# ML estimates for real and hypothetical materials

1. Lu2Si3Se3S6 (I-42d): ML-DFT (PBEsol) elastic modulus (E) 51 GPa